formula  symmetry  system  functional  E_vac − E_F [eV]
(11-20)-oriented intermetallic Ca6Hf4AlGa8 surface  No. 148  -  ML-DFT-PBEsol  3.08
Zr2Cr5Ge  Cmmm  (101) surface  ML-DFT-PBEsol  3.94